Machine-learning estimates, not calculations

crystal & theory & remark & work of separation W$_{sep}$ [J/m2] \\
\hline
Fm-3m Ar(111) on Fm-3m K2O(111) & surrogate r2SCAN+rVV10 & - & 0.11 \\
cesium lead fluoride (110) [Pm$\bar{3}$m]/KDyS$_2$(10$\bar{1}$4) [R$\bar{3}$m] & surrogate r2SCAN+rVV10 & - & 0.59 \\
Pnnm PtGe2(101) on P21/c Pt5Se4(001) & surrogate r2SCAN+rVV10 & - & 1.33 \\
tungsten(110) [Im$\bar{3}$m]/magnesium antimonide (10$\bar{1}$1) [P$\bar{3}$m1] & surrogate r2SCAN+rVV10 & this method failed a lab check: work of separation & 2.23 \\
ruthenium aluminide (110) [Pm$\bar{3}$m]/platinum(111) [Fm$\bar{3}$m] & surrogate r2SCAN+rVV10 & - & 4.83 \\
Fd-3m MgCu2(100) on R-3m Pt3Te4(0001) & surrogate r2SCAN+rVV10 & - & 1.31 \\
bismuth(0001) [R$\bar{3}$m]/indium monoselenide (0001) [R3m] & surrogate r2SCAN+rVV10 & this method failed a lab check: work of separation & 0.26 \\
P63/mmc Ru(0001) on R-3m GeSb2Te4(0001) & surrogate r2SCAN+rVV10 & this method failed a lab check: work of separation & 1.98 \\
F-43m BeTe(110) on P21/c SrNb2O6(010) & surrogate r2SCAN+rVV10 & - & 0.8 \\
Cu$_3$VS$_4$(110) [P$\bar{4}$3m]/indium niobate (110) [P2/c] & surrogate r2SCAN+rVV10 & - & 0.98 \\
cobalt(0001)/TiO2-terminated barium titanate (001) (cubic perovskite structure) interface & surrogate r2SCAN+rVV10 & this method failed a lab check: a work of adhesion's change between two substrates & 1.76 \\
platinum(111) [Fm$\bar{3}$m]/Cr$_3$C(001) [Pnma] & surrogate r2SCAN+rVV10 & - & 5.82 \\